Machine-learning estimates, not calculations

Within surrogate r2SCAN+rVV10, YIr2 (111)/PtTe (0001) is found to have a work of separation of 2.19 J/m².
Within surrogate r2SCAN+rVV10, P6/mmm YGa2(11-20) on I4/mmm Pt2Si(112) is found to have a work of separation of 2.76 J/m².
Within surrogate r2SCAN+rVV10, K(110) on YF3(001) (β-YF3 structure) (remark: this method failed a lab check: a work of adhesion's change between two substrates) is found to have a work of separation of 0.55 J/m².
an Al (001)/Ta2C (0001) (anti-CdI2 type) stack was studied in surrogate r2SCAN+rVV10 (remark: this method has passed no lab check, and failed one on pairs that react), where its work of separation equals 4.41 J/m².
Within surrogate r2SCAN+rVV10, Cu (111)/Ag2BaGeS4 (001) (remark: this method failed a lab check: work of separation) is found to have a work of separation of 1.07 J/m².
Within surrogate r2SCAN+rVV10, a Fe (110)/Li2SiO3 (100) (lithium metasilicate type) stack (remark: this method failed a lab check: a work of adhesion's change between two substrates) is found to have a work of separation of 0.73 J/m².
Os (0001)/MgPdF6 (0001) was studied in surrogate r2SCAN+rVV10 (remark: this method failed a lab check: work of separation), where its work of separation equals 3.54 J/m².
ThCu2P2 (0001)/RbDyO2 (10-14) was studied in surrogate r2SCAN+rVV10, where its work of separation equals 0.87 J/m².